ordered Cd0.5Hg0.5S in I-42d, no. 122 by ML-HSEsol => static dielectric constant 13
Sr2Ag(BO3)2 in C2/m by ML-r2SCAN and HSE06 => static dielectric constant 11
ordered Rb3LiCu2Te1.5S1.5 in Amm2, no. 38 by ML-r2SCAN and PBEsol+U => static dielectric constant 8
Mg2Cu3AsO6 in R-3c, no. 167 by ML-r2SCAN and r2SCAN+rVV10 => static dielectric constant 9
MnLiF3 in P-3c1, no. 165 by ML-r2SCAN => static dielectric constant 8
CuNa5O2Se in P4/mmm, no. 123 by ML-r2SCAN => static dielectric constant 8
Ba4Sb2TeO12 in R3m, no. 160 by ML-r2SCAN => static dielectric constant 18
CrMgSr2O6 in Aea2, no. 41 by ML-r2SCAN => static dielectric constant 19
Be2KB3O7 in C2/c, no. 15 by ML-r2SCAN => static dielectric constant 5.1
LiPbBiF8 in I-4 by ML-r2SCAN => static dielectric constant 16
Ta2BeSiWO11 in P2/m, no. 10 by ML-r2SCAN and HSE06 => static dielectric constant 31
PaYO4 in Fd-3m, no. 227 by ML-r2SCAN => static dielectric constant 25
La3B5O12 in Ia-3d, no. 230 by ML-r2SCANh => static dielectric constant 11
C16H15BrCl3NO2 in P-1 by ML-r2SCAN => static dielectric constant 4.0
FeGeS in Pmn21, no. 31 by ML-r2SCAN and r2SCAN+rVV10 => static dielectric constant 30
Mo3Y2O12 in C2/c, no. 15 by ML-r2SCAN => static dielectric constant 12
Na5Sc3Sb2O10 in P1 by ML-r2SCAN+U, with HSE06's ε∞ => static dielectric constant 15
BaLiNaGeS4 in I-4, no. 82 by ML-r2SCAN => static dielectric constant 10
CoCO3F in P2/m, no. 10 by ML-r2SCAN+U and HSE06 => static dielectric constant 7
NbSrO3F in Pna21, no. 33 by ML-r2SCAN => static dielectric constant 27
Co2SiO4 in R-3m, no. 166 by ML-r2SCAN+U and PBEsol+U => static dielectric constant 10
Ti2Ba2GeO8 in Cmm2, no. 35 by ML-r2SCAN => static dielectric constant 14
CoFeTi2O6 in P-1, no. 2 by ML-r2SCAN+U and HSE06 => static dielectric constant 20
LaK3Si2O7 in P63/mmc, no. 194 by ML-r2SCANh => static dielectric constant 9